Surrogate-model predictions

At the ML-estimated r2SCAN+rVV10 level, R$\bar{3}$m Bi$_4$Te$_3$(10$\bar{1}$4) covered by Pa$\bar{3}$ PdAs$_2$(111) (remark: this method failed a lab check: work of separation) shows a separation work of 1.3 J/m^2.